Surrogate-model predictions

We ran surrogate r2SCAN+rVV10 on Pm-3m ScRh3(100) on Fm-3m KI(100) (remark: this method failed a lab check: work of separation) and found that its interfacial work of separation is 0.78 J/m^2. When the terbium monotelluride (100)/hexagonal boron nitride (0001) interface is calculated with surrogate r2SCAN+rVV10 (remark: this method failed a lab check: work of separation), the interfacial work of separation is 0.31 J/m^2. When the indium(001)/ScPtSb(110) interface is calculated with surrogate r2SCAN+rVV10 (remark: this method failed a lab check: work of separation), the interfacial work of separation is 1.45 J/m^2. When the dimolybdenum carbide (101)/barium ditelluride (100) interface is calculated with surrogate r2SCAN+rVV10 (remark: this method failed a lab check: work of separation), the interfacial work of separation is 2.07 J/m^2. When the disilicon dinitride oxide (010)/zirconium diselenide (0001) interface is calculated with surrogate r2SCAN+rVV10, the interfacial work of separation is 0.33 J/m^2. When Pmmn Ag3Sn(100) on P63/mmc Tm(10-10) is calculated with surrogate r2SCAN+rVV10, the interfacial work of separation is 2.5 J/m^2. We ran surrogate r2SCAN+rVV10 on the Ru5Si3(010)/gallium(III) selenide (010) interface (remark: this method failed a lab check: work of separation) and found that its interfacial work of separation is 2.28 J/m^2. When P63/mmc V2AlC(0001) on P-6m2 MoP(10-11) is calculated with surrogate r2SCAN+rVV10, the interfacial work of separation is 5.06 J/m^2. When the NaHoS2(0001)/aluminum phosphide (111)A interface is calculated with surrogate r2SCAN+rVV10, the interfacial work of separation is 0.83 J/m^2. When the TmIn3(100)/Nb2AlC(10-10) interface is calculated with surrogate r2SCAN+rVV10, the interfacial work of separation is 2.09 J/m^2. We ran surrogate r2SCAN+rVV10 on the Co2FeAl(111)/V3Sn(111) interface and found that its interfacial work of separation is 5.62 J/m^2. We ran surrogate r2SCAN+rVV10 on the rhombohedral lanthanum aluminate (10-14)/yttrium oxide (110) interface and found that its interfacial work of separation is 1.7 J/m^2. We ran surrogate r2SCAN+rVV10 on the hafnium(10-11)/indium arsenide (110) interface (remark: this method failed a lab check: work of separation) and found that its interfacial work of separation is 2.33 J/m^2. We ran surrogate r2SCAN+rVV10 on the yttrium sesquicarbide (100)/nickel monoaluminide (110) interface and found that its interfacial work of separation is 1.98 J/m^2. When the palladium diantimonide (111)/tantalum(111) interface is calculated with surrogate r2SCAN+rVV10, the interfacial work of separation is 4.25 J/m^2. We ran surrogate r2SCAN+rVV10 on the PtSn(10-11)/Ti4O5(001) interface and found that its interfacial work of separation is 2.21 J/m^2. When the titanium disilicide (010) [Cmcm]/gadolinium aluminate (100) interface is calculated with surrogate r2SCAN+rVV10 (remark: this method failed a lab check: work of separation), the interfacial work of separation is 1.8 J/m^2. When R-3m RbSmO2(0001) on I4/mcm RbN3(100) is calculated with surrogate r2SCAN+rVV10, the interfacial work of separation is 0.35 J/m^2. When the sodium(110)/diplatinum silicide (112) interface is calculated with surrogate r2SCAN+rVV10, the interfacial work of separation is 1.95 J/m^2. When the V3Sb(110)/aluminum fluoride (01-12) interface is calculated with surrogate r2SCAN+rVV10 (remark: this method failed a lab check: work of separation), the interfacial work of separation is 1.04 J/m^2. When the chromium monoboride (010)/rhodium(III) oxide (001) interface is calculated with surrogate r2SCAN+rVV10 (remark: this method failed a lab check: work of separation), the interfacial work of separation is 4.3 J/m^2. We ran surrogate r2SCAN+rVV10 on the NbRu(101)/cubic cadmium sulfide (100) interface (remark: this method failed a lab check: work of separation) and found that its interfacial work of separation is 2.34 J/m^2. We ran surrogate r2SCAN+rVV10 on I41md TaP(001) on I4/mmm ZrAl3(101) and found that its interfacial work of separation is 4.28 J/m^2. We ran surrogate r2SCAN+rVV10 on the copper(111)/RbTbSe2(10-11) interface (remark: this method failed a lab check: work of separation) and found that its interfacial work of separation is 0.73 J/m^2.